Estimated by a model fitted to DFT

Q: What does ML-predicted r²SCAN+rVV10 give for rhombohedral nickel(II) sulfide (11-20) covered by α-Ti₃SiC₂(0001)?
A: The work per unit area to separate the interface into two free surfaces is 4 J/m².

Q: What does ML-predicted r²SCAN+rVV10 give for orthorhombic tungsten ditelluride (001) covered by rhombohedral HgIn(10-14)?
A: The work per unit area to separate the interface into two free surfaces is 0.6 J/m².

Task: estimate the ML-predicted r²SCAN+rVV10 result for hexagonal dihafnium sulfide (10-10) covered by hexagonal PtSn(10-11).
Answer: work per unit area to separate the interface into two free surfaces 2.7 J/m²

Q: What does ML-predicted r²SCAN+rVV10 give for cubic gallium antimonide (100) covered by tetragonal zirconium trialuminide (001) (remark: this method failed a lab check: work of separation)?
A: The work per unit area to separate the interface into two free surfaces is 1.6 J/m².

Q: What does ML-predicted r²SCAN+rVV10 give for R-3m Ca2PI(10-14) on Pa-3 MgSe2(110)?
A: The work per unit area to separate the interface into two free surfaces is 1 J/m².

Task: estimate the ML-predicted r²SCAN+rVV10 result for indium(101) on a C49-structured hafnium disilicide (111) substrate (remark: this method has passed no lab check, and failed one on pairs that react).
Answer: reversible work per unit area to separate the interface into two free surfaces 1.4 J/m²

Task: estimate the ML-predicted r²SCAN+rVV10 result for Pm-3m CuAu3(110) on I-4 ZnIn2Se4(100) (remark: this method failed a lab check: work of separation).
Answer: work per unit area to separate the interface into two free surfaces 1.1 J/m²

Q: What does ML-predicted r²SCAN+rVV10 give for tetragonal copper indium diselenide (103) covered by orthorhombic potassium aurate (001)?
A: The work per unit area to separate the interface into two free surfaces is 0.4 J/m².

Task: estimate the ML-predicted r²SCAN+rVV10 result for hexagonal cadmium selenide (10-10) covered by B35 CoSn(10-10) (remark: this method failed a lab check: work of separation).
Answer: work per unit area to separate the interface into two free surfaces 1 J/m²

Task: estimate the ML-predicted r²SCAN+rVV10 result for Fm-3m Al(110) on P63mc InN(11-20) (remark: this method failed a lab check: work of separation).
Answer: work per unit area to separate the interface into two free surfaces 2.3 J/m²

Task: estimate the ML-predicted r²SCAN+rVV10 result for Pbam Ru5Si3(010) on Fm-3m ScSb(100).
Answer: work per unit area to separate the interface into two free surfaces 2.3 J/m²

Task: estimate the ML-predicted r²SCAN+rVV10 result for tetragonal zinc thiogallate (100) covered by body-centered cubic vanadium(100) (remark: this method failed a lab check: work of separation).
Answer: work per unit area to separate the interface into two free surfaces 2.3 J/m²